Approximate values from a learned model for known or invented materials:

Calculations on Se_Mo in MoSeS (molybdenum sulfide selenide) (P-6m2) with ML-DD-RSH-CAM (remark: further charges may be stable) yield a transition level above valence band (0/-1) of 0.81 eV. Calculations on V_P in ZnHgSi2P4 (I-4) with ML-DD-RSH-CAM (remark: further charges may be stable) yield a transition level above valence band (0/-1) of 0.94 eV. With ML-r2SCAN+rVV10 with HSE06 band edges, we obtain for F on Se's site in GaSe (R3m) (remark: further charges may be stable) a transition level above valence band (0/-1) of 0.82 eV. With ML-r2SCAN+rVV10 with HSE06 band edges, we obtain for N_Se in GeSeS (Cmmm) (remark: further charges may be stable) a transition level above valence band (0/-1) of 0.86 eV. With ML-r2SCAN with HSE06 band edges, we obtain for C_Sb in ScPtSb (F-43m) (remark: further charges may be stable) a transition level above valence band (0/-1) of 0.00 eV. Calculations on H_i in Ag2ZrTe3 (C2/m) with ML-r2SCAN+rVV10 with HSE06 band edges (remark: further charges may be stable) yield a transition level above valence band (0/-1) of 0.42 eV. With ML-r2SCAN with HSE06 band edges, we obtain for Pb_Cs in Cs2Pb2Se3 (C2/c) (remark: further charges may be stable) a transition level above valence band (0/-1) of 1.23 eV. Calculations on N_O in Ag2CdO4 (I4_1/a) with ML-HSE (remark: further charges may be stable) yield a transition level above valence band (0/-1) of 2.08 eV. Calculations on C on O's site in BaBPO5 (P3221) with ML-HSE (remark: further charges may be stable) yield a transition level above valence band (0/-1) of 3.29 eV. With ML-DD-RSH-CAM, we obtain for Fe_Si in AgCuCdSiS4 (I-4) (remark: further charges may be stable) a transition level above valence band (0/-1) of 0.80 eV. With ML-HSE, we obtain for O_i in SrGeO2S (Cmcm) (remark: further charges may be stable) a transition level above valence band (0/-1) of 2.35 eV. Calculations on B_Ge in Ca2Ge (dicalcium germanide) (Pnma) with ML-r2SCAN with HSE06 band edges (remark: further charges may be stable) yield a transition level above valence band (0/-1) of 0.33 eV. With ML-DD-RSH-CAM, we obtain for La_Hf in Tl2HfSe3 (P2_1/m) (remark: further charges may be stable) a transition level above valence band (0/-1) of 0.00 eV. With ML-r2SCAN+rVV10 with HSE06 band edges, we obtain for As on Se's site in SrSe (Fm-3m) (remark: further charges may be stable) a transition level above valence band (0/-1) of 1.28 eV. With ML-r2SCAN with HSE06 band edges, we obtain for Hf_La in La4Zr3O12 (P1) (remark: further charges may be stable) a transition level above valence band (0/-1) of 4.90 eV. Calculations on C on O's site in SiO2 (Cc) with ML-HSE (remark: further charges may be stable) yield a transition level above valence band (0/-1) of 5.22 eV. With ML-HSE, we obtain for N_H in C16H8N6 (P2_1/c) (remark: further charges may be stable) a transition level above valence band (0/-1) of 2.99 eV. With ML-HSE, we obtain for K_La in YLaO2Te (P2_1/m) (remark: further charges may be stable) a transition level above valence band (0/-1) of 0.04 eV. Calculations on W on Se's site in WSe2 (P63/mmc) with ML-HSE (remark: further charges may be stable) yield a transition level above valence band (0/-1) of 1.08 eV. Calculations on Mg on Al's site in Al8SbAs7 (F-43m) with ML-HSE (remark: further charges may be stable) yield a transition level above valence band (0/-1) of 0.26 eV. With ML-HSE, we obtain for V_Zn in MgCdZnP2 (P3m1) (remark: further charges may be stable) a transition level above valence band (0/-1) of 0.00 eV. Calculations on V_Si in MgSi2O5 (P4_222) with ML-r2SCAN with HSE06 band edges (remark: further charges may be stable) yield a transition level above valence band (0/-1) of 2.83 eV. Calculations on In_Bi in BiSbTe3 (R3m) with ML-r2SCAN+rVV10 with HSE06 band edges (remark: further charges may be stable) yield a transition level above valence band (0/-1) of 0.27 eV. With ML-HSE, we obtain for N_O in Li3SbO4 (lithium orthoantimonate) (P2/c) (remark: further charges may be stable) a transition level above valence band (0/-1) of 2.21 eV. Calculations on Li_Be in BeSc2GeS6 (P2_1/c) with ML-r2SCAN with HSE06 band edges (remark: further charges may be stable) yield a transition level above valence band (0/-1) of 0.37 eV. Calculations on La on S's site in Na2LaYS4 (P2/m) with ML-DD-RSH-CAM (remark: further charges may be stable) yield a transition level above valence band (0/-1) of 3.50 eV. With ML-DD-RSH-CAM, we obtain for Si_B in Pb2(BO3)Br (P321) (remark: further charges may be stable) a transition level above valence band (0/-1) of 3.72 eV. With ML-r2SCAN with HSE06 band edges, we obtain for Cu on Er's site in NaErO2 (C2/c) (remark: further charges may be stable; 4f levels left out) a transition level above valence band (0/-1) of 2.19 eV. With ML-DD-RSH-CAM, we obtain for Sn_Bi in Bi2S3 (bismuth sulfide) (P2_1/c) (remark: further charges may be stable) a transition level above valence band (0/-1) of 0.97 eV. Calculations on V_Al in Al2TeS4 (I4/m) with ML-r2SCAN+rVV10 with HSE06 band edges (remark: further charges may be stable) yield a transition level above valence band (0/-1) of 0.49 eV. Calculations on Li_Hg in Cu2HgSiSe2S2 (Fmm2) with ML-HSE (remark: further charges may be stable) yield a transition level above valence band (0/-1) of 0.05 eV. With ML-r2SCAN+rVV10 with HSE06 band edges, we obtain for Li on Cd's site in Cd4Te3Se (P-43m) (remark: further charges may be stable) a transition level above valence band (0/-1) of 0.06 eV.